Neural-network predictions

- B2Mo2Na (P4/mbm): ML-GGA-PBEsol enthalpy of formation -0.06 eV atom⁻¹